Calculated results with some random noise added

| compound | case | theory | remark | migration enthalpy (in all three dimensions) [eV] |
|---|---|---|---|---|
| Si | interstitially diffusing Fe [+1], diamond-cubic, unpaired electrons: 3 | approximate r2SCAN | The lowest form's or the saddle's largest moves, in the smaller cell and then in HSE06, add up to over 0.8 Å, so HSE06's value is less sure | 0.27 |